ML estimates for materials that may not exist.

compound, symmetry, functional, λ at the reflectance dip [nm]
Y2RhAgN, P4/mmm, ML-r2SCAN meta-GGA, 551
intermetallic ZrNb3Ru4, #47, ML-r2SCAN meta-GGA, 702
barium gallium rhodium oxide (Ba5GaRh4O9), #157, ML-r2SCAN meta-GGA, 523
intermetallic Hf9Bi2Cs4, #14, ML-r2SCAN meta-GGA, 531
calcium scandium palladium silicide (CaScPd2Si2), #164, ML-r2SCAN meta-GGA, 563
intermetallic Ac3Au2In2, #166, ML-r2SCAN meta-GGA, 497
titanium gold phosphide (Ti2AuP), #194, ML-r2SCAN meta-GGA, 505
intermetallic Zn5Cu5Pd2Rh2, #5, ML-r2SCAN meta-GGA, 491
yttrium copper antimonide (YCuSb2), #129, ML-r2SCAN meta-GGA, 516
MgNp2Ta6SnN10, #13, ML-r2SCAN meta-GGA, 474
intermetallic HfPdPtIn, #111, ML-r2SCAN meta-GGA, 473
CuSc2AsS2, Pnma, ML-r2SCAN meta-GGA, 511
LaY2Mg2, Cmcm, ML-r2SCAN meta-GGA, 532
platinum molybdenum fluoride (Pt2Mo6F), #164, ML-r2SCAN meta-GGA, 478
intermetallic Ca3Mg7Au4, #12, ML-r2SCAN meta-GGA, 549
intermetallic TmPtAg, #189, ML-r2SCAN meta-GGA, 480